# Machine-learning estimates for known or invented materials

## crystalline Ag3Mo/a-ZrO2
ML-r²SCAN results
remark: a learned potential made the glass; this method failed a lab check
effective work function of the metal on the dielectric: 4.06 eV